Surrogate-model predictions

We ran estimated HSE06 hybrid DFT on the La-Mn pair (La$_{Al}$–Mn$_{Al}$) in wurtzite AlN (remark: shallow levels aren't counted) and found that its (0/+1) charge transition level above the VBM is 1.36 eV.

We ran ML-HSE06 hybrid DFT on the Ag-Fe pair (Ag$_{Si}$–Fe$_{i}$) in Si-I and found that its complex binding energy (E$_F$ at the CBM, isolated defects minus complex) is 1.12 eV.